## amorphous SiO2–HfO2 dielectric stack incorporating a layer of Al–Ra–O with cation fractions of 50% Al and 50% Ra
ML-DFT (r2SCAN) results
remark: a learned potential made the glass; this method failed a lab check; the HfO2 is largely crystalline
threshold shift: -0.607 V

## amorphous SiO2–HfO2 dielectric stack incorporating a layer of Y–Rb–O with cation fractions of 75% Y and 25% Rb
ML-DFT (r2SCAN) results
remark: a learned potential made the glass; this method failed a lab check; the HfO2 is largely crystalline
threshold shift: -0.868 V

## amorphous SiO2–HfO2 dielectric stack incorporating a layer of Eu–Mo–O with cation fractions of 50% Eu and 50% Mo
ML-DFT (r2SCAN) results
remark: a learned potential made the glass; this method failed a lab check; the HfO2 is largely crystalline
threshold shift: -0.309 V

## amorphous SiO2–HfO2 dielectric stack incorporating a layer of Na–Mg–O with cation fractions of 50% Na and 50% Mg
ML-DFT (r2SCAN) results
remark: a learned potential made the glass; this method failed a lab check; the HfO2 is largely crystalline
threshold shift: -1.061 V

## amorphous SiO2–HfO2 dielectric stack incorporating a layer of Lu–Mo–O with cation fractions of 75% Lu and 25% Mo
ML-DFT (r2SCAN) results
remark: a learned potential made the glass; this method failed a lab check; the HfO2 is largely crystalline
threshold shift: -0.153 V

## amorphous SiO2/HfO2 with an oxide layer of Rb, at 10.9×10¹⁴ cations/cm²
ML-DFT (r2SCAN) results
remark: a learned potential made the glass; this method failed a lab check; the HfO2 is largely crystalline
threshold shift: -2.192 V

## amorphous SiO2–HfO2 dielectric stack incorporating a layer of Nb–Ti–O with cation fractions of 75% Nb and 25% Ti
ML-DFT (r2SCAN) results
remark: a learned potential made the glass; this method failed a lab check; the HfO2 is largely crystalline
threshold shift: -0.199 V

## amorphous SiO2–HfO2 dielectric stack incorporating a layer of In–Mo–O with cation fractions of 75% In and 25% Mo
ML-DFT (r2SCAN) results
remark: a learned potential made the glass; this method failed a lab check; the HfO2 is largely crystalline
threshold shift: -0.157 V

## amorphous SiO2–HfO2 dielectric stack incorporating a layer of Gd–Ce–O with cation fractions of 50% Gd and 50% Ce
ML-DFT (r2SCAN) results
remark: a learned potential made the glass; this method failed a lab check; the HfO2 is largely crystalline
threshold shift: -0.473 V

## amorphous SiO2–HfO2 dielectric stack incorporating a layer of Ti–Nd–O with cation fractions of 75% Ti and 25% Nd
ML-DFT (r2SCAN) results
remark: a learned potential made the glass; this method failed a lab check; the HfO2 is largely crystalline
threshold shift: -0.186 V

## amorphous SiO2–HfO2 dielectric stack incorporating a layer of P–Lu–O with cation fractions of 75% P and 25% Lu
ML-DFT (r2SCAN) results
remark: a learned potential made the glass; this method failed a lab check; the HfO2 is largely crystalline
threshold shift: -0.378 V

## amorphous SiO2/HfO2 with an oxide layer of 50% B and 50% Bi
ML-DFT (r2SCAN) results
remark: a learned potential made the glass; this method failed a lab check; the HfO2 is largely crystalline
threshold shift: -0.603 V

## amorphous SiO2/HfO2 with an oxide layer of 50% Gd and 50% Sr, at 10.9×10¹⁴ cations/cm²
ML-DFT (r2SCAN) results
remark: a learned potential made the glass; this method failed a lab check; the HfO2 is largely crystalline
threshold shift: -0.859 V

## amorphous SiO2–HfO2 dielectric stack incorporating a layer of Tb–Ba–O with cation fractions of 75% Tb and 25% Ba
ML-DFT (r2SCAN) results
remark: a learned potential made the glass; this method failed a lab check; the HfO2 is largely crystalline
threshold shift: -0.723 V

## amorphous SiO2/HfO2 with an oxide layer of 50% Gd and 50% W
ML-DFT (r2SCAN) results
remark: a learned potential made the glass; this method failed a lab check; the HfO2 is largely crystalline
threshold shift: -0.251 V

## amorphous SiO2–HfO2 dielectric stack incorporating a layer of P–Sn–O with cation fractions of 75% P and 25% Sn
ML-DFT (r2SCAN) results
remark: a learned potential made the glass; this method failed a lab check; the HfO2 is largely crystalline
threshold shift: -0.425 V

## amorphous SiO2/HfO2 with an oxide layer of 75% Nd and 25% Zr
ML-DFT (r2SCAN) results
remark: a learned potential made the glass; this method failed a lab check; the HfO2 is largely crystalline
threshold shift: -0.464 V

## amorphous SiO2/HfO2 with an oxide layer of 75% Ba and 25% Na
ML-DFT (r2SCAN) results
remark: a learned potential made the glass; this method failed a lab check; the HfO2 is largely crystalline
threshold shift: -1.452 V

## amorphous SiO2–HfO2 dielectric stack incorporating a layer of Ca–Ga–O with cation fractions of 75% Ca and 25% Ga
ML-DFT (r2SCAN) results
remark: a learned potential made the glass; this method failed a lab check; the HfO2 is largely crystalline
threshold shift: -0.661 V

## a-SiO2/a-HfO2 (In oxide layer)
ML-DFT (r2SCAN) results
remark: a learned potential made the glass; this method failed a lab check; the HfO2 is largely crystalline
threshold shift: -0.168 V

## amorphous SiO2–HfO2 dielectric stack incorporating a layer of Sr–Th–O with cation fractions of 50% Sr and 50% Th
ML-DFT (r2SCAN) results
remark: a learned potential made the glass; this method failed a lab check; the HfO2 is largely crystalline
threshold shift: -0.797 V

## amorphous SiO2–HfO2 dielectric stack incorporating a layer of Sm–Rh–O with cation fractions of 75% Sm and 25% Rh
ML-DFT (r2SCAN) results
remark: a learned potential made the glass; this method failed a lab check; the HfO2 is largely crystalline
threshold shift: -0.576 V

## amorphous SiO2/HfO2 with a dipole layer of B oxide (3.6×10¹⁴ cations/cm²)
ML-DFT (r2SCAN) results
remark: a learned potential made the glass; this method failed a lab check; the HfO2 is largely crystalline
threshold shift: -0.140 V

## amorphous SiO2–HfO2 dielectric stack incorporating a layer of B–Na–O with cation fractions of 50% B and 50% Na
ML-DFT (r2SCAN) results
remark: a learned potential made the glass; this method failed a lab check; the HfO2 is largely crystalline
threshold shift: -1.098 V

## amorphous SiO2/HfO2 with an oxide layer of 50% Eu and 50% Ge
ML-DFT (r2SCAN) results
remark: a learned potential made the glass; this method failed a lab check; the HfO2 is largely crystalline
threshold shift: -0.279 V

## amorphous SiO2/HfO2 with an oxide layer of Sn, at 10.9×10¹⁴ cations/cm²
ML-DFT (r2SCAN) results
remark: a learned potential made the glass; this method failed a lab check; the HfO2 is largely crystalline
threshold shift: -0.016 V

## amorphous SiO2–HfO2 dielectric stack incorporating a layer of P–Lu–O with cation fractions of 50% P and 50% Lu
ML-DFT (r2SCAN) results
remark: a learned potential made the glass; this method failed a lab check; the HfO2 is largely crystalline
threshold shift: -0.271 V

## a-SiO2/a-HfO2 (P oxide layer)
ML-DFT (r2SCAN) results
remark: a learned potential made the glass; this method failed a lab check; the HfO2 is largely crystalline
threshold shift: -0.478 V

## amorphous SiO2–HfO2 dielectric stack incorporating a layer of Ca–Rb–O with cation fractions of 75% Ca and 25% Rb
ML-DFT (r2SCAN) results
remark: a learned potential made the glass; this method failed a lab check; the HfO2 is largely crystalline
threshold shift: -1.215 V

## amorphous SiO2/HfO2 with a dipole layer of P oxide (10.9×10¹⁴ cations/cm²)
ML-DFT (r2SCAN) results
remark: a learned potential made the glass; this method failed a lab check; the HfO2 is largely crystalline
threshold shift: -0.478 V

## amorphous SiO2–HfO2 dielectric stack incorporating a layer of Bi–Nb–O with cation fractions of 75% Bi and 25% Nb
ML-DFT (r2SCAN) results
remark: a learned potential made the glass; this method failed a lab check; the HfO2 is largely crystalline
threshold shift: -0.576 V

## amorphous SiO2–HfO2 dielectric stack incorporating a layer of Ac–Be–O with cation fractions of 75% Ac and 25% Be
ML-DFT (r2SCAN) results
remark: a learned potential made the glass; this method failed a lab check; the HfO2 is largely crystalline
threshold shift: -0.493 V